# Properties predicted by machine learning

According to ML-r²SCAN+rVV10, Ag₂HgGeTeSe₃ (Cmmm, orthorhombic) has a vibrational energy at 0 K of 21 meV/atom.
At the ML-DFT-r2SCAN level, Ni₂PdP (Cmcm, orthorhombic) shows a max. plasma freq. of 5.0 eV.
According to ML-DFT-r2SCAN, Sc₅ZrPd₄ (P4/mmm, tetragonal) has a Debye sound velocity v_D of 2.8 km s⁻¹.
At the ML-r²SCAN+rVV10 level, BiGa₃O₆ (Pbca, orthorhombic) shows a total magnetic moment per atom of 0.00 μB per atom.
At the ML-DFT-r2SCAN level, CaPd(BO3)2 (R-3) (at 300 K) shows a lattice thermal diffusivity (D_lat) of 6 mm²/s.
At the ML-DFT-r2SCAN level, BeW₆O₁₂ (R3, rhombohedral) shows a band strength A of the most intense IR absorption of 3223 km/mol.
According to ML-r²SCAN+SOC, HTe2 (P63/mmc) has a conduction-band spin-splitting coefficient α of 0.000 eV Å.
At the ML-DFT-r2SCAN level, Ca₆Y₂Al₄O₁₅ (C2, monoclinic) shows a maximum longitudinal piezoelectric strain coefficient of 3 pC/N.